Note: every value here is a machine-learned estimate of the named method's result; none was calculated or measured. Some random noise has been added.

For W(110) on rock salt-structured MgO(110) with 1.3e15 atoms/cm² of carbon where the two meet (remark: this method failed a lab check: a work of adhesion's change between two substrates), surrogate r²SCAN+rVV10 gives the relaxed interfacial work of separation as about 0.82 J/m^2.
The surrogate HSE06 data give the binding energy (positive if they attract) (between neutral defects) for a defect pair of a vanadium substitutional on Si and a Ba substitutional on Ge in zinc-blende Si0.5Ge0.5 (alloy in an ordered configuration) as 2.9 eV.
The surrogate r²SCAN prediction for the relaxed work of separation (cost per unit area of detaching the film, with the impurity on the more favourable face) of CuZn(110) on C40-structured TaSi2(11-21) with 13.0 hydrogen atoms per square nanometre between them (remark: not checked against measurements) is 0.8 J/m^2.
[surrogate HSE06] The complex binding energy for neutral pair from neutral constituents (positive = bound) for Mg on Si's site next to Sr on Si's site in diamond cubic Si (Fd-3m) is about 2.4 eV.
The surrogate r²SCAN result for the solute segregation energy (energy with the dopant at its preferred interface site less that with it in the semiconductor) of nitrogen on a host lattice site at the plane of contact between Lu (hcp) and Si(001) (remark: an idealized interface) is -3.1 eV.
